Estimates, from a fitted model

Table. ML-estimated band gap [electron volts].
Sm0.21Y0.79F3 9.82
In0.71Ga0.29As0.2P0.8 1.53
Sn2InS1.5Se0.5Br3 2.14
Au0.04As0.96F3 4.04
SmKBeSe3 2.69
F0.9Zr0.1 5.50
AlRbSe3 2.28
EuNaSeS4 1.56
Ti2GeTe6 0.09
Zn0.99Ga0.01Sb0.04Te0.96 2.07
K6Ta3.34Nb0.66S22 1.97
LiCdRbS2 2.95
SnBa2Te2Se2 1.26
Pt4SeO3 0.75
Mn0.05Al0.95N 5.06
AuOF 1.95
SnCdTl2Se4 1.21
Pb3OF6 3.40
Y3GaTe3.6S2.4 1.18
LaP3 0.74
LaBaAlSe3 2.10
MnMg3Li2Se5 2.99
Tl0.97Ag0.03AsSe2 1.32
Ge0.22Sn0.78Sb4Te7 0.35